Q: What does an ML model of a learned potential give for amorphous Si57La25Sc18 oxynitride with 27% N?
A: The mass density ρm is 4.0 g/cm³.